Predictions of a model fitted to DFT for materials that may not exist (not simulated directly):

| compound | space group | case | method | valence band maximum below the vacuum level [eV] |
|---|---|---|---|---|
| potassium tetrathiophosphate | Pnma | (102) surface | ML-r²SCAN+rVV10 | 4.29 |
| copper gallium telluride | P-4m2 | (112) surface | ML-r2SCAN | 4.84 |
| Bi16O25 | I-42d | (211) surface | ML-r2SCAN | 4.84 |
| LaGa3O6 | Pbca | (001) surface | ML-r2SCAN | 6.14 |
| BaV2WO6 | P-62m | (11-21) surface | ML-r2SCAN | 3.28 |
| Sr2F5 | Ibam | (211) surface | ML-r2SCAN | 8.31 |
| germanium diarsenide | Pbam | (100) surface | ML-r2SCAN | 5.28 |
| Ca2TiO4 | P-62m | (30-32) surface | ML-r2SCAN | 5.20 |